Properties predicted by machine learning for known or invented materials.

| Compound | Method | Remark | Formation energy [eV atom⁻¹] |
|---|---|---|---|
| glassy Al2O3-Ta2O5-La2O3-HfO2 (molar ratio 86.4:3.9:3.9:5.8) | ML-r2SCAN+rVV10 | a learned potential made the glass | -3.27 |
| glassy C17Si83 (mass density 2.567 g cm⁻³) | ML-r2SCAN+rVV10 | a learned potential made the glass | 0.26 |
| amorphous Ge32Te64Se4 | ML-r2SCAN+rVV10 | a learned potential made the glass | 0.05 |
| amorphous Sb21Ge4Se43Te32 | ML-r2SCAN+rVV10 | a learned potential made the glass | -0.06 |
| glassy Al2O3-La2O3-Y2O3 (molar ratio 47:37:16) | ML-r2SCAN+rVV10 | a learned potential made the glass | -3.54 |
| amorphous Ge22Sb27Se32Te19 | ML-r2SCAN+rVV10 | a learned potential made the glass | -0.06 |
| glassy SiO2-HfO2 (molar ratio 57:43) | ML-r2SCAN+rVV10 | a learned potential made the glass | -3.24 |
| amorphous Cu34Ir66 | ML-r2SCAN | a learned potential made the glass | 0.16 |
| glassy Ge36Ga28Te20Se16 | ML-r2SCAN+rVV10 | a learned potential made the glass | -0.15 |
| amorphous La74Ti26 oxynitride with 33% N | ML-r2SCAN+rVV10 | a learned potential made the glass | -2.94 |
| melt-quenched amorphous Fe91B7Hf2 | ML-r2SCAN | a learned potential made the glass | 0.10 |
| melt-quenched amorphous Co50B29Hf21 | ML-r2SCAN | a learned potential made the glass | -0.24 |